crystal & symmetry & functional & distance to the next valence band [eV] \\
\hline
gallium technetium bromide Ga$_3$TcBr$_7$ & #8 & ML-r²SCAN+rVV10 & 0.13 \\